Calculated results with some random noise added

| Compound | Symmetry | System | Method | Result |
|---|---|---|---|---|
| c-Si | - | 1NN complex of the Al-on-Si substitution with Cr at an interstitial site | approximate HSE06 | pair binding energy at total charge 0 0.92 eV |
| 4H-SiC | P63mc | complex of substitutional magnesium on the silicon sublattice and a hydrogen interstitial | approximate HSE06 | equilibrium binding energy at the valence band's top 1.23 eV |
| BN | F-43m | 1NN complex of one S atom in place of a host N atom with a single Si atom replacing B | approximate HSE06 | pair binding energy for a Fermi level at the conduction band's bottom 0.66 eV |
| β-Ga2O3 | - | Al on Ga's site next to Si on Ga's site | approximate HSE06 | binding energy (attraction positive) for Al_Ga(0) + Si_Ga(+1) → Al_Ga–Si_Ga(+1) -0.11 eV |